Learned estimates of DFT results.

According to ML-r²SCAN+rVV10, At3H3C2Cl2F3 in I222 has a mean electron effective mass of 2.16 electron masses.
At the ML-r2SCAN level, Ga3In16AlTi8Ge12 in R3 shows a predicted band gap of 0.00 eV.